Values estimated by a neural network for real and hypothetical materials:

According to ML-r²SCAN+rVV10 with HSE06 band edges, monolayer ZrSe2 on 1T-TaSe2 (remark: this method failed a lab check) has an n-type barrier height of 0.26 eV.
At the ML-r²SCAN+rVV10 level, amorphous SiO2-doped Nb2O5 (21.4 mol% SiO2) (remark: a learned potential made the glass) shows an energy of formation ΔEf of -2.85 eV per atom.
At the ML-r²SCAN+rVV10 level, monolayer PtTe2 on Pd(100) shows an energy per unit area to separate the interface into unrelaxed slabs of 2.06 J/m2.
According to ML-r²SCAN+rVV10 with HSE06 band edges, the monoclinic Cu2GeS3(010)/orthorhombic GdAlO3(001) heterojunction (remark: 4f levels left out) has a hole barrier from Cu2GeS3 into GdAlO3 of 3.22 eV.
According to ML-r²SCAN with HSE06 band edges, Mg incorporated on the Sc sublattice in BiSc(BO3)2 (No. 148) (remark: further charges may be stable) has an acceptor ionization energy (0/-) of 0.81 eV.
At the ML-HSE06 level, F incorporated on the O sublattice in Ruddlesden–Popper Ba3Zr2O7 (remark: further charges may be stable) shows a (+/0) CTL above the VBM of 4.74 eV.
At the ML model of a learned potential level, a-S63Si26Se11 shows a mass density ρm of 1.90 g cm⁻³.
According to ML-r²SCAN with HSE06 band edges, N incorporated on the Ba sublattice in Ni2In-type BaF2 (remark: further charges may be stable) has an acceptor ionization energy (0/-) of 4.47 eV.
At the ML-r²SCAN+rVV10 level, amorphous Sb76B24 oxynitride with 11% N (remark: a learned potential made the glass) shows a material density of 5.26 g cm⁻³.
According to ML-r²SCAN+rVV10, a two-layer ORuSe4 slab (remark: this method failed a lab check) has a work of separation of 0.362 J/m2.
According to ML-r²SCAN, AlMg2Rh3(10-10) (No. 164) has a surface energy γ of 2.10 J/m2.
At the ML-r²SCAN level, HfO2 with a Ni3Ga metal gate (remark: a learned potential made the glass) shows a work per unit area to separate the interface without relaxation of 1.53 J/m2.
According to ML-HSE06, GeIrPu2S4 (No. 63) has an estimated bandgap of 0.00 eV.
According to ML-r²SCAN+rVV10 with HSE06 band edges, rhombohedral NiS(11-20) deposited on SrIrO3(100) (Pm-3m) (remark: this method failed a lab check) has an n-type barrier height of 0.91 eV.
At the ML-HSE06 level, AgGa4S7 (Pmn21) shows an estimated bandgap of 0.13 eV.
At the ML-HSE06 level, LiFeTiO3 (No. 161) (remark: without LO-TO splitting) shows a highest-frequency Γ mode without LO–TO splitting of 685 cm^-1.
According to ML-r²SCAN, Cu2CdGeSe3S (No. 8) has a rigidity modulus of 25.9 GPa.
At the ML-HSE06 level, SrPa2O6 (P-3m1) shows an estimated bandgap of 4.72 eV.
According to ML-r²SCAN, AlCd8Pt3Au3 (R-3m) has a plasma frequency of 5.69 eV.
According to ML-r²SCAN, FeCo2Al on α-Ga2O3(0001) has an interfacial energy per unit area (γ_int) of 0.65 J/m2.
According to ML-r²SCAN with HSE06 band edges, a Ra-on-Sr antisite in Ra3SrO4 (No. 65) (remark: further charges may be stable) has a (+/0) CTL above the VBM of 0.07 eV.
According to ML-r²SCAN, Mo in dilute solid solution in Mn (No. 194) has a heat of solution ΔH_sol from the pure element of 0.16 eV.
At the ML-r²SCAN level, SmAgZn3(111) (No. 223) shows a surface energy γ of 1.22 J/m2.
At the ML-HSE06 on a learned potential's paths level, v_In migration in CdMnIn4S8 (No. 81) (ion charge: 2, path: the easiest) shows an activation barrier for hopping of 1.22 eV.
According to ML-r²SCAN+rVV10, a hexagonal Mg(0001)/monoclinic MgV2O6(201) stack (remark: this method failed a lab check) has a work of separation of 2.13 J/m2.
At the ML-r²SCAN+rVV10 with HSE06 band edges level, the tetragonal Bi2O2Te(103)/cubic AlP(110) heterojunction shows a hole barrier from Bi2O2Te into AlP of 0.77 eV.
At the ML-PBEsol level, Sr2Mg2Ga3IrRh4(0001) (No. 164) shows a surface energy γ of 0.91 J/m2.
At the ML-r²SCAN level, NbGa3 deposited on Si(100), with Ba segregation shows an interfacial energy per unit area (γ_int) of 0.99 J/m2.
According to ML-HSE06, Pr incorporated on the Li sublattice in LiSi2N3 (No. 36) (remark: further charges may be stable; 4f levels left out) has a (+/0) CTL above the VBM of 4.76 eV.
At the ML-RPBE level, Ti2BCo(10-13) (No. 164) shows a RPBE ΔE_ads(*H) of -0.95 eV.
According to ML-HSE06, C incorporated on the Te sublattice in BaGaAlTe4 (No. 125) (remark: further charges may be stable) has an acceptor ionization energy (0/-) of 0.94 eV.
At the ML-r²SCAN level, ScCu on GaAs(001) shows an interfacial energy per unit area (γ_int) of -0.96 J/m2.